Mg-Ti-Ni-Bi compound MgTiNi2Bi2 in I-42d, #122 / ML-r2SCAN / cv at 298 K 0.230 J/(g K)